At the ML-RPBE level, the (10-10) surface of Y2Ni12Sb7 in P-6 shows a RPBE adsorption energy of H of -0.6 eV.